Rough figures, taken from calculations and perturbed at random

Formula; Symmetry; Case; Method; Result
BN; F-43m; O on N's site next to O on N's site; approximate HSE06; binding energy of the neutral pair 2.02 eV
monoclinic ZrO2; -; Ti on Zr's site next to a vacancy of O; approximate HSE06; binding energy (positive if they attract) (Ti_Zr(-1) + v_O(0) → Ti_Zr–v_O(-1)) 0.23 eV